Output of a DFT surrogate for materials that may not exist

Compound & Space group & Method & Shear modulus [GPa] \\
\hline
Sc5AgPb3 & P6_3/mcm, No. 193 & ML-r2SCAN & 42.9 \\
CsW5Te8 & C2/m, No. 12 & ML-r²SCAN+rVV10 & 26.8 \\